Machine-learning estimates, not calculations

When a film of CsCl-type VTc(100) on cubic GaSb(110) is calculated with ML-predicted r2SCAN+rVV10 (remark: this method failed a lab check: work of separation), the work of separation is 3 J/m².

We ran ML-predicted r2SCAN+rVV10 on a film of orthorhombic Ru₅Si₃(010) on hexagonal YSF(0001) (remark: this method failed a lab check: work of separation) and found that its work of separation is 0.8 J/m².

We ran ML-predicted r2SCAN+rVV10 on a film of tetragonal Hf₃Te₂(001) on hexagonal TiSe(101̄0) and found that its work of separation is 0.3 J/m².

When a film of CsCl-type TiTc(100) on tetragonal ZrAl₃(101) is calculated with ML-predicted r2SCAN+rVV10, the work of separation is 4.4 J/m².

We ran ML-predicted r2SCAN+rVV10 on a film of D019 Ti₃Al(0001) on hexagonal WC(101̄0) and found that its work of separation is 5.4 J/m².

We ran ML-predicted r2SCAN+rVV10 on a film of hexagonal NbN(101̄0) on monoclinic Pt₃Si(111̄) and found that its work of separation is 2 J/m².

We ran ML-predicted r2SCAN+rVV10 on a film of rhombohedral perovskite LaCuO₃(112̄0) on tetragonal CuBSe₂(101) (remark: this method failed a lab check: work of separation) and found that its work of separation is 1.4 J/m².

We ran ML-predicted r2SCAN+rVV10 on Cmcm TiSi2(010) on Fm-3m PaAs(100) and found that its work of separation is 2.3 J/m².

We ran ML-predicted r2SCAN+rVV10 on a film of B2 HoHg(100) on hexagonal Zr₅Si₃(101̄0) and found that its work of separation is 3 J/m².

We ran ML-predicted r2SCAN+rVV10 on P-43m Cu3TaSe4(110) on Pnma LaCrO3(100) and found that its work of separation is 1 J/m².

We ran ML-predicted r2SCAN+rVV10 on a film of CuAu-type NbIr(100) on tetragonal Pr₂O₂Te(101) (remark: this method failed a lab check: work of separation) and found that its work of separation is 2 J/m².

We ran ML-predicted r2SCAN+rVV10 on Fm-3m Co2MnSn(111) on R-3m Al4C3(0001) (remark: this method failed a lab check: work of separation) and found that its work of separation is 2.4 J/m².